Neural-network predictions (not calculations):

Q: What does ML-r2SCAN with HSE06 band edges give for MoP on top of AlGaSb₂ (001) (remark: this method failed a lab check)?
A: The n-type SBH is 0.54 eV.